A fitted model's guesses for real and hypothetical materials

monoclinic SrAsO$_3$ (space group P2$_1$/c, no. 14) / ML-r2SCAN shifted to the HSE06 gap / lowest photon energy with direct absorption coefficient α$_{dir}$ ≥ 10 μm⁻¹ 5.9 eV
orthorhombic Na$_2$HgCl$_4$ (space group Cmmm, no. 65) / ML-r2SCAN+rVV10 shifted to the HSE06 gap / lowest photon energy with direct absorption coefficient α$_{dir}$ ≥ 10 μm⁻¹ 4.9 eV
rhombohedral MgBi$_2$Te$_3$Se (space group R$\bar{3}$m, no. 166) / ML-r2SCAN shifted to the HSE06 gap + spin-orbit coupling / lowest photon energy with direct absorption coefficient α$_{dir}$ ≥ 10 μm⁻¹ 1.3 eV
monoclinic CdAg$_2$SiF$_8$ (space group P2/m, no. 10) / ML-r2SCAN shifted to the HSE06 gap / lowest photon energy with direct absorption coefficient α$_{dir}$ ≥ 10 μm⁻¹ 7.0 eV
triclinic C$_{12}$H$_{10}$N$_2$S$_2$Si (space group P$\bar{1}$, no. 2) / ML-r2SCAN+rVV10 shifted to the HSE06 gap / lowest photon energy with direct absorption coefficient α$_{dir}$ ≥ 10 μm⁻¹ 3.5 eV
rhombohedral Cs$_2$PbTe$_3$O$_{12}$ (space group R$\bar{3}$m, no. 166) / ML-r2SCAN shifted to the HSE06 gap / lowest photon energy with direct absorption coefficient α$_{dir}$ ≥ 10 μm⁻¹ 3.9 eV
CsK2PbCl5 (space group Immm) / ML-r2SCAN shifted to the HSE06 gap + spin-orbit coupling / lowest photon energy with direct absorption coefficient α$_{dir}$ ≥ 10 μm⁻¹ 3.8 eV
monoclinic Na$_2$PuTiCdS$_9$ (space group P2$_1$/c, no. 14) / ML-r2SCAN shifted to the HSE06 gap / lowest photon energy with direct absorption coefficient α$_{dir}$ ≥ 10 μm⁻¹ 1.9 eV
trigonal NaTl$_3$Be$_2$F$_8$ (space group P$\bar{3}$m1, no. 164) / ML-r2SCAN shifted to the HSE06 gap / lowest photon energy with direct absorption coefficient α$_{dir}$ ≥ 10 μm⁻¹ 5.7 eV
monoclinic Rb$_2$NpAsTe$_4$ (space group P2/m, no. 10) / ML-r2SCAN+rVV10 shifted to the HSE06 gap / lowest photon energy with direct absorption coefficient α$_{dir}$ ≥ 10 μm⁻¹ 1.9 eV
rhombohedral Cs$_2$HfGe$_2$O$_6$ (space group R$\bar{3}$m, no. 166) / ML-r2SCAN+rVV10 shifted to the HSE06 gap / lowest photon energy with direct absorption coefficient α$_{dir}$ ≥ 10 μm⁻¹ 5.5 eV
Rb2TlGaF6 (space group Fm-3m) / ML-r2SCAN shifted to the HSE06 gap / lowest photon energy with direct absorption coefficient α$_{dir}$ ≥ 10 μm⁻¹ 6.3 eV